Machine-learning estimates, not calculations

At the ML-estimated HSE06 level, the Cu_Al-Ge_Al pair in θ-Al2O3 shows an association energy for Cu_Al(-2) + Ge_Al(+1) → Cu_Al–Ge_Al(-1) of 1.18 eV.
At the ML-predicted HSE06 level, interstitial F next to interstitial N in 4H-SiC shows a binding energy associated with F_i(+1) + N_i(0) → F_i–N_i(+1) of 1.81 eV.
According to ML-predicted HSE06, the 1NN complex of an extra H atom between lattice sites with an interstitial Cu atom in monoclinic HfO2 has a reaction energy gain for Cu_i(-1) + H_i(-1) → Cu_i–H_i(-2) of 0.15 eV.
According to ML-HSE06, Ta on Zr's site next to interstitial O in HfZrO4 (Pc) (an ordered alloy) (remark: shallow levels aren't counted) has a charge transition level (-1/-2) below the conduction band minimum of 0.63 eV.
According to ML-HSE06, Ba substituting for Ga in the first coordination shell of a single F atom replacing N in wurtzite GaN (remark: shallow levels aren't counted) has a ε(+1/-1) − E_V of 3.01 eV.